- Ba24RuLi7O48 (space group P-1): ML-r2SCAN meta-GGA cohesive energy 4.75 eV/atom
- monoclinic V3FeSe6 (space group C2): ML-HSE06 hybrid DFT lead of parallel spins over the best other order -26 meV per magnetic atom
- trigonal RbYCaCl6 (space group P312): ML-r²SCAN+rVV10 Young's modulus 18.4 GPa
- hexagonal LaMg3Fe6Pt2 (space group P63/mmc): ML-r2SCAN meta-GGA interband ε2 (3 eV) 11.9
- monoclinic K3LaLu2Se6 (space group C2/m): ML-r²SCAN+rVV10 shifted to the HSE06 gap Abbe number 12.2
- tetragonal SrNi2MnF8 (space group I-4): ML-r²SCAN+U minimum lattice thermal conductivity 0.98 W/(m K)
- hexagonal Al2Au6Ge3 (space group P-62m): ML-r2SCAN meta-GGA longitudinal sound speed 3.23 km/s
- rhombohedral Ca2Zr3CuNiO9 (space group R-3m): ML-r2SCAN meta-GGA isochoric specific heat at 298 K 0.516 J/(g K)
- tetragonal RbMnO(PO4)Cl (space group P4/nmm): ML-r²SCAN+U shifted to the HSE06 gap onset of direct absorption at 1 per μm 2.91 eV
- trigonal Mg2Sn6Ga (space group P-3m1): ML-r2SCAN meta-GGA mean interband ε2 from 800 to 2500 nm 67.8
- Ca6Co2Cu9As12Ir2Pd3 (space group R3): ML-r2SCAN meta-GGA size of the spin polarisation at Fermi level 0.9 %
- orthorhombic scandium oxide fluoride (space group Pmn21): ML-r²SCAN+U electron mass (along c) 3.3 m_e